A fitted model's guesses for known or invented materials (not simulated directly).

ML-PBEsol gives MgMo9 in P21/m an estimated band gap Eg of 0.00 eV.

ML-r2SCAN gives Mg4Zn2Ga5 in P2/m an estimated band gap Eg of 0.00 eV.

ML-r2SCAN gives Zn2Ga6Co in P-62m an estimated band gap Eg of 0.00 eV.

ML-r2SCAN+rVV10 gives Fe2InAl7Te12 in P1 an estimated band gap Eg of 0.58 eV.

ML-PBEsol gives YCu5 in P6/mmm an estimated band gap Eg of 0.00 eV.

ML-r2SCAN gives Ta2Si4O13 in P321 an estimated band gap Eg of 4.85 eV.

ML-r2SCAN predicts that W4V2Ti6Zr3N12 in P-3m1 has an estimated band gap Eg of 0.00 eV.

ML-r2SCAN+rVV10 predicts that W2Te in P63/mmc has an estimated band gap Eg of 0.00 eV.

ML-r2SCAN gives Mg4AuZn in I422 an estimated band gap Eg of 0.00 eV.

ML-r2SCAN predicts that Ti4Zr4SiB3N4 in C2/m has an estimated band gap Eg of 0.00 eV.

ML-r2SCAN+rVV10 gives Y4CaAs5 in Immm an estimated band gap Eg of 0.00 eV.

ML-r2SCAN gives Rh3Cu in P63/mmc an estimated band gap Eg of 0.00 eV.